Surrogate-model predictions

β-Ga2O3 in C2/m, Sn on Ga's site next to interstitial Ga / estimated DFT-HSE06 / binding energy (positive if they attract) (between neutral defects): -0.23 eV
w-AlN, Al-site Fe paired with Al-site Fe / estimated DFT-HSE06 / binding energy (positive if they attract) (Fermi level at the conduction band's bottom): -0.31 eV